## triclinic Sr2CrN3 (132) surface (P-1, No. 2)
ML-r²SCAN results
ionization potential: 2.30 eV

## VIr3 deposited on Si(111), with segregated S
ML-r²SCAN results
interface energy: -0.20 J/m²

## a-Si-Zr-O-N (cation ratio Si:Zr = 92:8, N/(N+O) = 0.72)
ML-r²SCAN results
remark: a learned potential made the glass
static dielectric constant: 8.5

## orthorhombic Li4Ca3P4 (103) surface (Immm, No. 71)
ML-r²SCAN results
ionization potential: 3.25 eV

## a-Ge–Se (34 at.% Ge and 66 at.% Se)
ML-r²SCAN+D3 results
remark: a learned potential made the glass
formation energy: -0.17 eV/atom

## orthorhombic Ba3Zr2S7 (Cmcm, No. 63)
ML-HSE results
estimated band gap: 1.30 eV

## cubic VNi12Si3 (Im-3m, No. 229)
ML-r²SCAN results
shear modulus: 114 GPa

## MgLu2O4 (Cmcm)
ML-r²SCAN results
remark: without LO-TO splitting
highest zone-center phonon: 660 cm-1

## Ca2MgGa7 (P-4m2), neutral Ga vacancy, Ga-rich
ML-r²SCAN results
formation energy: 0.56 eV

## a-Ta–S (54 at.% Ta and 46 at.% S)
ML-r²SCAN with HSE06's shift results
remark: a learned potential made the glass; this method failed a lab check
estimated Tauc gap: 2.75 eV

## YNi deposited on Ge(111)
ML-r²SCAN with HSE06 band edges results
remark: this method failed a lab check
electron barrier: 0.43 eV

## orthorhombic Na4LiF5 (Immm, No. 71)
ML-HSE results
estimated band gap: 8.88 eV

## Si3N4(0001) (β-silicon nitride structure)–TiN(001) interface
ML-r²SCAN+rVV10 with HSE06 band edges results
electron barrier: 3.44 eV

## SrMoO4(001) (scheelite type)–Ir(001) interface
ML-r²SCAN+rVV10 with HSE06 band edges results
electron barrier: 1.40 eV

## cubic Y4SbGa12 (Im-3m, No. 229)
ML-r²SCAN results
formation energy: -0.50 eV/atom

## Al3Mo12IrW8 (P4/mmm), (001) surface
ML-r²SCAN results
surface energy: 2.60 J/m2

## orthorhombic Ba2Y2Ga7Sn3 (P222, No. 16)
ML-r²SCAN results
estimated band gap: 0.00 eV

## phosphorene monolayer on a Sb(0001) electrode
ML-r²SCAN+rVV10 with HSE06 band edges results
remark: this method failed a lab check
electron barrier: 0.54 eV

## orthorhombic Sr8Ca8Ni2IrPt2Rh (Imm2, No. 44)
ML-r²SCAN results
bulk modulus: 28.6 GPa

## tetragonal RaMoO4 (100) surface (I4_1/amd, No. 141), from the bulk band edges
ML-HSE results
ionization potential: 8.31 eV

## orthorhombic SrNi2O3 (130) surface (Cmmm, No. 65), from the bulk band edges
ML-r²SCAN results
ionization potential: 3.65 eV

## monoclinic MgHgSe2 (10-1) surface (C2/m, No. 12), from the bulk band edges
ML-r²SCAN+rVV10 results
ionization potential: 5.81 eV

## monoclinic Ca2AgBiSe4 (P2/m, No. 10), Li-for-Ca substitution
ML-r²SCAN+rVV10 with HSE06 band edges results
remark: further charges may be stable
transition level above valence band (0/-1): 0.02 eV

## Gd3BiS6 (R-3), Zr on Gd's site
an ML model of the study of a defect (r²SCAN, against HSE06's band edges) results
remark: further charges may be stable
defect's formation energy in mid-gap, under the growth that favours it: 0.44 eV